# Approximate values from a learned model for real and hypothetical materials (not calculations)

crystal; space group; theory; remark; result
film of cubic Pb(100) on monoclinic AlWO₄(201̄); -; ML-r2SCAN+rVV10 with HSE06 band edges; this method failed a lab check; φ_Bp 2.10 eV
Dy12SiGe3C4; Pm-3m; ML-r2SCAN; -; reflectance at a wavelength of 550 nm 45.6 %
As₂Te₂O; No. 166; ML-r2SCAN+rVV10 shifted to the HSE06 gap; -; optical absorption edge at 10 μm⁻¹ (direct transitions only) 1.40 eV
C₂₆H₂₄N₂O₄; No. 2; ML-r2SCAN+rVV10; -; electron effective mass m_n* (density of states) 6.0 m_0